Rough figures, taken from calculations and perturbed at random

We ran approximate r2SCAN on F substituting O and migrating via a O vacancy with charge +1 in SnO (tetragonal) and found that its migration energy (within the (0 0 1) plane) is 1.23 eV.
We ran approximate HSE06 on C on O's site next to interstitial Cu in alpha-Al2O3 (space group R-3c) (remark: C_O–Cu_i(+8) may not be converged; C_O(+6) may not be converged; a level of C_O–Cu_i may be missing) and found that its energy gain upon C_O(+6) + Cu_i(+2) → C_O–Cu_i(+8) is -3.5 eV.
We ran approximate HSE06 on an empty O lattice site directly beside a vacant O site in monoclinic HfO2 and found that its +2/+1 thermodynamic level (from VBM) is 3.53 eV.
When a single B atom replacing Si with substitutional B on the Si site as its nearest neighbour in 3C-SiC is calculated with approximate HSE06, the 0/-1 thermodynamic level (from VBM) is 0.57 eV.
We ran approximate HSE06 on W on Hf's site next to a vacancy of O in HfZrO4 (space group Pc) (an ordered alloy) and found that its complex binding energy for total charge +1 is 0.87 eV.
We ran approximate HSE06 on an extra F atom between lattice sites as a nearest neighbour of a single F atom replacing O in alpha-quartz SiO2 and found that its thermodynamic charge transition level (0/-2) from the valence band is 6.88 eV.
We ran approximate HSE06 on a S_N substitution paired with silicon on the boron site in BN (space group F-43m) and found that its complex binding energy, S_N(+1) + Si_B(-1) → S_N–Si_B(0) is 0.09 eV.
When a nearest-neighbor pair of substitutional Sc on the Al sublattice and a S_N substitution in wurtzite AlN (space group P63mc) is calculated with approximate HSE06, the thermodynamic charge transition level (+1/0) from the valence band is 5.27 eV.
We ran approximate r2SCAN on H in interstitial configuration in the +1 charge state in Ga2O3 (β-phase) and found that its long-range migration barrier (along [0 1 0]) is 0.27 eV.
When Li on Zn's site next to a vacancy of Zn in crystalline InGaZnO4, with Ga and Zn ordered in rows is calculated with approximate HSE06, the complex binding energy, Li_Zn(-1) + v_Zn(-2) → Li_Zn–v_Zn(-3) is -1.14 eV.
We ran approximate HSE06 on a V_O vacancy beside tantalum at a zirconium site in monoclinic ZrO2 and found that its fixed-charge binding energy for Ta_Zr(0) + v_O(0) → Ta_Zr–v_O(0) is 0.24 eV.
When the nearest-neighbour pair of substitutional F on the O site and the V_Ge defect in rutile GeO2 is calculated with approximate HSE06 (remark: F_O–v_Ge can rearrange into a lower defect; v_Ge can rearrange into a lower defect), the binding energy when E_F lies at mid-gap is 2.35 eV.
When Ga on Zn's site next to In on Zn's site in B4 ZnO is calculated with approximate HSE06, the defect-pair binding energy for Ga_Zn(+1) + In_Zn(+1) → Ga_Zn–In_Zn(+2) is 0.15 eV.
When the 1NN complex of Zr at a site normally held by In with substitutional W on the In site in bixbyite In2O3 is calculated with approximate HSE06, the transition level above valence band (+4/+3) is 2.23 eV.